## (201)-oriented Hf4C3 surface (Cmmm)
ML-RPBE results
adsorption energy of atomic nitrogen at the GGA-RPBE level: -2.97 eV

## (010)-oriented Tm3AsSe2 surface (Immm)
ML-RPBE results
adsorption energy of atomic hydrogen at the GGA-RPBE level: 0.18 eV

## (11-21)-oriented Ta2AlB6 surface (P6/mmm)
ML-DFT (r2SCAN) results
ΔE_O* (r2SCAN): -1.73 eV

## (001)-oriented TiSnIn6 surface (P4/mmm)
ML-RPBE results
adsorption energy of atomic nitrogen at the GGA-RPBE level: 0.52 eV

## (120)-oriented ordered Sn0.5Si0.5N surface (Pna21)
ML-RPBE results
adsorption energy of atomic nitrogen at the GGA-RPBE level: 1.17 eV

## (110)-oriented Ti3Si surface (P42/n)
an ML model of the study of adsorption in HSE06 (starting from r2SCAN's structures) results
Ead of N using HSE06: -2.50 eV

## (0001)-oriented Li3Zr4BC3N12 surface (P-3)
ML-DFT (r2SCAN) results
ΔE_F* (r2SCAN): 0.61 eV

## (010)-oriented AuSnTe surface (P21/c)
ML-RPBE results
adsorption energy of atomic hydrogen at the GGA-RPBE level: 0.50 eV

## (001)-oriented Li2ScSbSe4 surface (P2/m)
ML-RPBE results
adsorption energy of atomic hydrogen at the GGA-RPBE level: 1.23 eV

## (110)-oriented Ga2NiSn surface (F-43m)
an ML model of the study of adsorption in HSE06+D4 (starting from r2SCAN's structures) results
adsorption energy of hydrogen from HSE06 with the D4 dispersion correction: -0.08 eV

## (110)-oriented ThPt2Cd surface (Fm-3m)
ML-RPBE results
adsorption energy of atomic carbon at the GGA-RPBE level: 3.03 eV

## (11-3)-oriented PtIrTe4 surface (P2/m)
ML-RPBE results
adsorption energy of atomic nitrogen at the GGA-RPBE level: 2.03 eV

## (10-17)-oriented Fr4ZnP2 surface (R-3m)
an ML model of the study of adsorption in HSE06+D4 (starting from r2SCAN+rVV10's structures) results
adsorption energy of oxygen from HSE06 with the D4 dispersion correction: 0.24 eV

## (021)-oriented Ca3HfP2Se2 surface (Cmmm)
an ML model of the study of adsorption in HSE06+D4 (starting from r2SCAN+rVV10's structures) results
CO adsorption energy (HSE06+D4): -0.77 eV

## TiOs24Zn7 (Cm), (001) surface
an ML model of the study of adsorption in HSE06 (starting from r2SCAN's structures) results
Ead of F using HSE06: -0.71 eV

## (112)-oriented NbGaSb surface (P4/nmm)
ML-DFT (r2SCAN) results
CO adsorption energy using the regularized-restored SCAN (r²SCAN) functional: -2.03 eV

## (011)-oriented PdB surface (Cmcm)
ML-DFT (r2SCAN) results
CO adsorption energy using the regularized-restored SCAN (r²SCAN) functional: -1.15 eV

## LaZnNi4 (F-43m), (110) surface
ML-BEEF-vdW, on RPBE's structures results
energy of adsorption Ead of nitrogen at the BEEF-vdW level: -0.85 eV

## (20-1)-oriented Y3PdGa3 surface (C2/m)
ML-RPBE results
NH2 adsorption energy (RPBE): -0.90 eV

## Ba (Fm-3m), (111) surface
ML-RPBE results
COOH adsorption energy (RPBE): -1.66 eV

## (131)-oriented Nb3Ag surface (Cmcm)
ML-DFT (r2SCAN) results
ΔE_N* (r2SCAN): -2.55 eV

## (001)-oriented Ba4Co2Sn5 surface (Amm2)
ML-RPBE results
adsorption energy of atomic hydrogen at the GGA-RPBE level: -0.22 eV

## (2-11)-oriented AgHg2InS4 surface (P-1)
ML-DFT (r2SCAN) results
HCOO adsorption energy using the regularized-restored SCAN (r²SCAN) functional: -0.41 eV

## (10-10)-oriented Ca2Ta6Ni21Ag7 surface (P-3m1)
an ML model of the study of adsorption in HSE06+D4 (starting from r2SCAN's structures) results
adsorption energy of hydrogen from HSE06 with the D4 dispersion correction: -1.04 eV